Rough figures, taken from calculations and perturbed at random

Formula	Space group	System	Method	Remark	Result
wurtzite GaN	P63mc	As on N's site next to Li on Ga's site	approximate hybrid DFT (HSE06)	As_N–Li_Ga can rearrange into a lower defect	pairing energy ($\mathrm{As_{N}}^{+}$ + $\mathrm{Li_{Ga}}^{0}$ -> ($\mathrm{As_{N}}$–$\mathrm{Li_{Ga}}$)$^{+}$, positive if bound) 2.98 eV
monoclinic HfO$_{2}$	No. 14	pair made of In substituting for Hf and Lu substituting for Hf	approximate hybrid DFT (HSE06)	the host may rearrange around In_Hf–Lu_Hf(0)	pairing energy (neutral pair from neutral constituents, positive if bound) 1.53 eV
4H-SiC	-	pair made of Cl substituting for C and P substituting for Si	approximate hybrid DFT (HSE06)	-	(2+/3+) level relative to the valence band maximum 0.72 eV
monoclinic ZrO$_{2}$	-	pair made of Sc substituting for Zr and Si substituting for Zr	approximate hybrid DFT (HSE06)	some electrons of Sc_Zr–Si_Zr(-2) may be the host's own	pairing energy ($\mathrm{Sc_{Zr}}^{-}$ + $\mathrm{Si_{Zr}}^{-}$ -> ($\mathrm{Sc_{Zr}}$–$\mathrm{Si_{Zr}}$)$^{2-}$, positive if bound) 0.71 eV